ML-r²SCAN predicts that CoGaSn [Fddd] has a ρ0λ product of 18 ×10⁻¹⁶ Ω m².

ML-r²SCAN gives Rh2VAs [P21/m] a ρ0λ product of 32 ×10⁻¹⁶ Ω m².

ML-r²SCAN gives orthorhombic CuRhNbTa [Pmmm, no. 47] a ρ0λ product of 8 ×10⁻¹⁶ Ω m².

ML-r²SCAN predicts that Ba2LaRh9 [R-3m] has a ρ0λ product of 15 ×10⁻¹⁶ Ω m².

ML-r²SCAN gives orthorhombic Ni2RhY3 [Cmmm, no. 65] a ρ0λ product of 11 ×10⁻¹⁶ Ω m².

ML-r²SCAN predicts that CAu5 [C2/m] has a ρ0λ product of 14 ×10⁻¹⁶ Ω m².

ML-r²SCAN gives cubic GaCu2U [Fm-3m, no. 225] a ρ0λ product of 20 ×10⁻¹⁶ Ω m².

ML-r²SCAN gives hexagonal Re4Hf9As [P6_3/mmc, no. 194] a ρ0λ product of 33 ×10⁻¹⁶ Ω m².

ML-r²SCAN predicts that orthorhombic GaYbB4 [Pbam, no. 55] has a ρ0λ product of 24 ×10⁻¹⁶ Ω m².

ML-r²SCAN predicts that monoclinic NiZrScSi2 [C2/m, no. 12] has a ρ0λ product of 21 ×10⁻¹⁶ Ω m².

ML-r²SCAN predicts that triclinic Pt4Rh4Sc [P1, no. 1] has a ρ0λ product of 10 ×10⁻¹⁶ Ω m².

ML-r²SCAN gives Zr12CoAu3 [P4/mmm] a ρ0λ product of 18 ×10⁻¹⁶ Ω m².

ML-r²SCAN gives orthorhombic Ga5PdMn6 [Immm, no. 71] a ρ0λ product of 18 ×10⁻¹⁶ Ω m².

ML-r²SCAN predicts that hexagonal PdCa3Sc3Te2 [P-62m, no. 189] has a ρ0λ product of 35 ×10⁻¹⁶ Ω m².

ML-r²SCAN predicts that AgCr2Al [R-3m] has a ρ0λ product of 32 ×10⁻¹⁶ Ω m².

ML-r²SCAN predicts that SrPtH3 [Pm-3m] has a ρ0λ product of 15 ×10⁻¹⁶ Ω m².

ML-r²SCAN gives hexagonal Al3RhCo2Hf3 [P-62m, no. 189] a ρ0λ product of 18 ×10⁻¹⁶ Ω m².

ML-r²SCAN+rVV10 predicts that rhombohedral Pa2CCl [R-3m, no. 166] has a ρ0λ product of 20 ×10⁻¹⁶ Ω m².

ML-r²SCAN gives orthorhombic MnHf2 [Pnma, no. 62] a ρ0λ product of 28 ×10⁻¹⁶ Ω m².

ML-r²SCAN+rVV10 gives trigonal TeSb2 [P-3m1, no. 164] a ρ0λ product of 44 ×10⁻¹⁶ Ω m².

ML-r²SCAN gives monoclinic Y3Mn26BeSi8Au3 [Cm, no. 8] a ρ0λ product of 39 ×10⁻¹⁶ Ω m².

ML-r²SCAN predicts that trigonal Fe4Mn4Hf3P [P3m1, no. 156] has a ρ0λ product of 40 ×10⁻¹⁶ Ω m².

ML-r²SCAN gives orthorhombic Ir2RuMg3 [Cmmm, no. 65] a ρ0λ product of 8 ×10⁻¹⁶ Ω m².

ML-r²SCAN gives tetragonal GaZr2 [I4/mcm, no. 140] a ρ0λ product of 12 ×10⁻¹⁶ Ω m².

ML-r²SCAN gives tetragonal AlAuFe2V [I-42m, no. 121] a ρ0λ product of 15 ×10⁻¹⁶ Ω m².

ML-r²SCAN predicts that rhombohedral Ga3V2Ti2 [R-3m, no. 166] has a ρ0λ product of 27 ×10⁻¹⁶ Ω m².

ML-r²SCAN predicts that hexagonal AgPd5Sb3 [P6_3/mcm, no. 193] has a ρ0λ product of 17 ×10⁻¹⁶ Ω m².

ML-r²SCAN gives monoclinic Rh2Ir2Hg13Ga13 [Cm, no. 8] a ρ0λ product of 24 ×10⁻¹⁶ Ω m².

ML-r²SCAN gives orthorhombic Hf6Fe5Co [Immm, no. 71] a ρ0λ product of 22 ×10⁻¹⁶ Ω m².

ML-r²SCAN gives NiInSn3 [P21/m] a ρ0λ product of 16 ×10⁻¹⁶ Ω m².

ML-r²SCAN gives orthorhombic Ir2Os [Cmcm, no. 63] a ρ0λ product of 5.7 ×10⁻¹⁶ Ω m².

ML-r²SCAN gives tetragonal PdHfSc2 [P4/mmm, no. 123] a ρ0λ product of 13 ×10⁻¹⁶ Ω m².